Surrogate-model predictions

According to surrogate r2SCAN+rVV10, SnWO$_{4}$(010) (Pnna) covered by ZrO$_{2}$(110) (Fm$\bar{3}$m) has a work of separation per unit area of 1.3 J m-2.